Predictions of a model fitted to DFT for possibly hypothetical materials:

We ran ML-DD-RSH-CAM on a La substitutional on Ba in Ba2GaNbO6 in Fm-3m (remark: further charges may be stable) and found that its (+1/0) defect level above the top of the valence band is 4.8 eV. When the orthorhombic TlF (001)/zircon-type ZrSiO4 (100) interface is calculated with ML-r2SCAN+rVV10 with HSE06 band edges, the valence-band edge of TlF above that of ZrSiO4 is 1.3 eV. When a H interstitial defect in spinel zinc rhodium oxide is calculated with an ML model of the study of a defect (r2SCAN, against HSE06's band edges) (remark: further charges may be stable), the mid-gap defect formation energy in the most favourable chemical-potential limit is 2.0 eV. When the (100) surface of Th7GaFe2Ir3 in P-42m is calculated with ML-PBEsol, the work function is 3.2 eV.